Mg2 Pt1 Sr2 (C2/c, #15) was studied in ML-r2SCAN, where its reflectance (λ = 450 nm) equals 50.7 %.
Hf1 Pd8 V2 (C2/m, #12) was studied in ML-r2SCAN, where its bandgap calculated with spin–orbit coupling (SOC) equals 0.00 eV.
C₉H₂₀LiN₃O₂S (P-1, #2) was studied in ML-HSE06, where its estimated direct gap Eg^dir equals 5.17 eV.
RuO3 (Immm) was studied in ML-r2SCAN+rVV10, where its energy of the lowest non-ferromagnetic order relative to the ferromagnetic state equals -20 meV per magnetic atom.
Al7 Pt1 Sr2 (P-4m2, #115) was studied in ML-r2SCAN, where its bare intraband plasma frequency ħω_p equals 4.44 eV.
CaCuInP2 (C2/m) was studied in ML-r2SCAN + spin-orbit coupling, where its spin-orbit-induced spin splitting in the conduction band equals 0.0 meV.
Within ML-r2SCAN, Bi3 O12 Sc4 Y1 (Pm, #6) (T/K = 300) is found to have a frequency below which phonons contribute 90% of κL of 259 cm^-1.
Within ML-r2SCAN, Ba2AlAu3 (Pmm2) is found to have an interband imaginary permittivity ε″ at 1 eV of 26.0.
Within ML-r2SCAN, Be1 F4 Li2 (P2₁/c, #14) is found to have a phonon free energy at 100 K of 71.3 meV per atom.
Ga1 Mg9 Ni5 Rh4 Zn1 (P4/mmm, #123) was studied in ML-r2SCAN, where its product of electrical resistivity ρ and carrier mean free path λ equals 15.5 ×10⁻¹⁶ Ω m².
Nb5Mo (C2/m) was studied in ML-r2SCAN, where its Debye sound velocity vD equals 2.15 km s⁻¹.
Y3Ni8Ir (R-3m) was studied in ML-r2SCAN, where its cohesive energy (E_coh) equals 5.14 eV/atom.
Within ML-r2SCAN, Ni3 Si5 Zn1 (C2/c, #15) is found to have a real dielectric function ε1(633 nm) of 4.3.
Within ML-HSE06, FrCa(NO2)3 (R3) is found to have a reflectivity below the band gap of 0.0466.
Within ML-r2SCAN+rVV10, amorphous As20Te58Se22 (remark: a learned potential made the glass) is found to have a mean coordination number of 2.3.
A neutral Bi vacancy in BiNbO4 (Pnna) (Bi-rich) was studied in ML-r2SCAN, where its ΔM_tot equals 1.01 μB.